Machine-learning estimates for possibly hypothetical materials (not calculations).

ML-DFT-HSE06 predicts that Y4TiSe8 (space group P-3m1) has an estimated band gap of 1.18 eV. ML-DD-r²SCANH with spin-orbit coupling gives RbSr5Zn3IO12 (space group Fdd2, #43) an estimated band gap of 4.72 eV. ML-DFT-HSE06 predicts that Si3Sc5S12 (space group P-1, #2) has an estimated band gap of 0.86 eV. ML-DFT-HSE06 predicts that LiZn2FeS4 (space group Pmn21, #31) has an estimated band gap of 2.53 eV. ML-DFT-HSE06 gives Na2Ba2Sr5Si16 (space group P1, #1) an estimated band gap of 1.21 eV. ML-DFT-HSE06 gives BaRuAsO6 (space group P312, #149) an estimated band gap of 2.30 eV. ML-DFT-HSE06 predicts that SrPr2Al2O7 (space group I4/mmm, #139) (remark: 4f levels left out) has an estimated band gap of 4.55 eV. ML-GW (G0W0 from r²SCAN) predicts that Ba2Nb2O5 (space group P4/nmm, #129) has an estimated band gap of 0.21 eV.